Machine-learning estimates, not calculations

{"formula": "α-Al2O3", "sg": "R-3c, #167", "case": "S(O)-Li(i) associate", "xc": "surrogate HSE06", "remark": "shallow levels aren't counted", "transition level below conduction band (+2/+1) [eV]": 6.79}
{"formula": "GaN", "case": "Ge(Ga)-Zr(Ga) associate", "xc": "estimated HSE06", "binding energy (positive if they attract) (Ge_Ga(+1) + Zr_Ga(+1) → Ge_Ga–Zr_Ga(+2)) [eV]": -0.42}
{"formula": "anatase TiO2", "sg": "I41/amd", "case": "Be on Ti's site next to interstitial N", "xc": "ML-predicted HSE06", "binding energy (positive if they attract) (Be_Ti(-2) + N_i(+1) → Be_Ti–N_i(-1)) [eV]": 1.15}
{"formula": "monoclinic HfO2", "sg": "P21/c", "case": "La on Hf's site next to interstitial Cr", "xc": "ML-predicted HSE06", "remark": "shallow levels aren't counted", "transition level below conduction band (+1/0) [eV]": 2.67}
{"formula": "cubic Sc2O3", "sg": "Ia-3, #206", "case": "Sr(Sc)-Va(O) associate", "xc": "estimated HSE06", "binding energy (positive if they attract) (Sr_Sc(-1) + v_O(0) → Sr_Sc–v_O(-1)) [eV]": 0.18}
{"formula": "ordered Hf0.5Zr0.5O2", "sg": "Pc, #7", "case": "Sc(Hf)-Y(Zr) associate, compositionally ordered alloy", "xc": "ML-estimated HSE06", "remark": "shallow levels aren't counted", "transition level above valence band (+1/0) [eV]": 0.55}
{"formula": "cubic BN", "case": "C(B)-Ta(B) associate", "xc": "ML-HSE06", "binding energy (positive if they attract) (C_B(-1) + Ta_B(0) → C_B–Ta_B(-1)) [eV]": 2.13}
{"formula": "ZnSe", "case": "Li(Zn)-Co(i) associate", "xc": "estimated HSE06", "binding energy (positive if they attract) (between neutral defects) [eV]": 3.05}
{"formula": "InGaZnO4", "sg": "P2/m, #10", "case": "Ca(Zn)-Si(In) associate, compositionally ordered alloy", "xc": "ML-predicted HSE06", "remark": "shallow levels aren't counted", "transition level above valence band (+2/+1) [eV]": 0.03}
{"formula": "2H-MoS2", "sg": "P63/mmc", "case": "Ge on Mo's site next to Nb on Mo's site", "xc": "estimated HSE06", "binding energy (positive if they attract) (between neutral defects) [eV]": -0.07}
{"formula": "monoclinic ZrO2", "sg": "P2_1/c, #14", "case": "Ni(i) migration, q = +1", "xc": "estimated r²SCAN", "migration barrier [eV]": 2.53}
{"formula": "4H-SiC", "sg": "P63mc", "case": "Au on C's site next to Bi on Si's site", "xc": "estimated HSE06", "remark": "shallow levels aren't counted", "transition level above valence band (-1/-2) [eV]": 2.32}
{"formula": "ZnO", "case": "Na(Zn)-N(i) associate", "xc": "ML-predicted HSE06", "binding energy (positive if they attract) (Na_Zn(-1) + N_i(+2) → Na_Zn–N_i(+1)) [eV]": 1.57}
{"formula": "zircon-type HfSiO4", "sg": "I4_1/amd, #141", "case": "W(i) migration, q = 0", "xc": "ML-r²SCAN", "migration barrier [eV]": 1.25}
{"formula": "zinc-blende ZnS", "sg": "F-43m, #216", "case": "Si(i) migration, q = -2", "xc": "surrogate HSE06", "migration barrier [eV]": 1.02}
{"formula": "sinoite (Si2N2O)", "case": "Al(Si)-Sr(Si) associate", "xc": "ML-estimated HSE06", "binding energy (positive if they attract) (Al_Si(-1) + Sr_Si(-2) → Al_Si–Sr_Si(-3)) [eV]": -1.35}
{"formula": "cubic diamond (C)", "case": "Co(i)-Cu(i) associate", "xc": "ML-HSE06", "binding energy (positive if they attract) (Co_i(+1) + Cu_i(0) → Co_i–Cu_i(+1)) [eV]": 1}
{"formula": "CdTe", "case": "Ge(i) migration, q = 0", "xc": "surrogate r²SCAN", "migration barrier [eV]": 0.53}
{"formula": "ZnTe", "case": "In(i) migration, q = +3", "xc": "ML-predicted HSE06", "migration barrier [eV]": 1.15}
{"formula": "cubic In2O3", "case": "Va(In)-Cu(i) associate", "xc": "ML-estimated HSE06", "binding energy (positive if they attract) (Fermi level at mid-gap) [eV]": 2.35}
{"formula": "CuAu-I ordered InGaAs2", "sg": "P-4m2", "case": "Zr on In's site next to interstitial vanadium (V, which isn't a vacancy), an ordered alloy", "xc": "ML-estimated HSE06", "remark": "shallow levels aren't counted", "transition level above valence band (+3/+2) [eV]": 0.03}
{"formula": "zinc-blende GaSb", "sg": "F-43m", "case": "As on Ga's site next to Lu on Ga's site", "xc": "ML-HSE06", "binding energy (positive if they attract) (between neutral defects) [eV]": 0.19}
{"formula": "alpha-quartz GeO2", "case": "W(Ge)-Y(Ge) associate", "xc": "surrogate HSE06", "remark": "shallow levels aren't counted", "transition level above valence band (+2/+1) [eV]": 0.65}
{"formula": "2H-WSe2", "case": "Al(W)-F(Se) associate", "xc": "estimated HSE06", "binding energy (positive if they attract) (Al_W(-2) + F_Se(+1) → Al_W–F_Se(-1)) [eV]": 1.86}